zinc oxide (0001)–platinum ditelluride interface by ML-DFT-r2SCAN => interface energy 1.1 J/m2